# Estimates from a network trained on simulations

film of Co(0001) on molybdenum disilicide-structured MoSi₂(101); ML-r²SCAN+rVV10 (remark: this method failed a lab check); work of separation: 4.09 J/m²
Al(001) on LiNbO3(11−20) (lithium niobate structure); ML-r²SCAN+rVV10 (remark: this method failed a lab check); work of separation: 1.15 J/m²
Cu(001) on Pt2Si(100) (ThH2 structure); ML-r²SCAN+rVV10 (remark: this method failed a lab check); work of separation: 3.22 J/m²
film of Ir(001) on rock salt-structured VN(001); ML-r²SCAN+rVV10 (remark: this method failed a lab check); work of separation: 3.14 J/m²
Zn(0001) on MoO2(010) (tugarinovite structure); ML-r²SCAN+rVV10 (remark: this method failed a lab check); work of separation: 0.62 J/m²
TiN(001) on VC(001) (rock salt structure); ML-r²SCAN+rVV10 (remark: this method failed a lab check); work of separation: 1.44 J/m²
film of Cu₃Au(111) on In₂O₃(110) (bixbyite type); ML-r²SCAN+rVV10 (remark: this method failed a lab check); work of separation: 1.48 J/m²
film of CuAu(101) on C49-structured ZrSi₂(111); ML-r²SCAN+rVV10 (remark: this method failed a lab check); work of separation: 2.34 J/m²